Surrogate-model predictions

Compound & Theory & Interfacial work of separation [J m⁻²] \\
\hline
Cmcm BaPd(010) on I4/mcm Ni2B(110) & ML-estimated r²SCAN+rVV10 & 1.73 \\